# Approximate values from a learned model (not calculations)

- amorphous germanium-silicon-tellurium-selenium (4 at.% Ge, 17 at.% Si, 70 at.% Te and 9 at.% Se): ML-r²SCAN+D3 (remark: a learned potential made the glass) formation energy 0.01 eV per atom
- a-Si-Ta-Y-O (cation ratio Si:Ta:Y = 41:32:27): ML-r²SCAN (remark: a learned potential made the glass) formation energy -3.16 eV per atom
- amorphous Sb11Ge89: ML-r²SCAN+D3 (remark: a learned potential made the glass) formation energy -0.09 eV per atom
- amorphous gallium-germanium-tellurium-sulfur (9 at.% Ga, 29 at.% Ge, 28 at.% Te and 34 at.% S): ML-r²SCAN+D3 (remark: a learned potential made the glass) formation energy -0.21 eV per atom
- amorphous gallium-silicon-antimony-tellurium-selenium (13 at.% Ga, 28 at.% Si, 18 at.% Sb, 26 at.% Te and 15 at.% Se): ML-r²SCAN+D3 (remark: a learned potential made the glass) formation energy -0.10 eV per atom
- a-Si29.9La7O48.6N14.5: ML-r²SCAN (remark: a learned potential made the glass) formation energy -2.58 eV per atom
- amorphous gallium-antimony-selenium (24 at.% Ga, 23 at.% Sb and 53 at.% Se): ML-r²SCAN+D3 (remark: a learned potential made the glass) formation energy -0.38 eV per atom
- amorphous gallium-aluminum-antimony-sulfur (13 at.% Ga, 9 at.% Al, 33 at.% Sb and 45 at.% S): ML-r²SCAN+D3 (remark: a learned potential made the glass) formation energy -0.47 eV per atom
- a-Si-Sc-Al-O (cation ratio Si:Sc:Al = 53:41:6): ML-r²SCAN (remark: a learned potential made the glass) formation energy -3.21 eV per atom
- amorphous La/Ti-doped SiO2 (20 cation % La and 3 cation % Ti): ML-r²SCAN (remark: a learned potential made the glass) formation energy -3.09 eV per atom
- a-Si23Y11.9Al3.4O47.5N14.2: ML-r²SCAN (remark: a learned potential made the glass) formation energy -2.74 eV per atom
- amorphous Si11Sb5Te84: ML-r²SCAN+D3 (remark: a learned potential made the glass) formation energy 0.08 eV per atom